B6 Mo1 Y2 (Pbam)
functional: ML-r2SCAN
formation energy with spin-orbit coupling: -0.67 eV/atom

Cu1 H8 I1 O1 Se7 W2 (C2)
functional: ML-r2SCAN+rVV10
formation energy with spin-orbit coupling: -0.41 eV/atom

Au1 Ga1 Ru1 (P-6m2)
functional: ML-r2SCAN
formation energy with spin-orbit coupling: -0.08 eV/atom

Nb6IrGa5 (Immm)
functional: ML-r2SCAN
formation energy with spin-orbit coupling: -0.41 eV/atom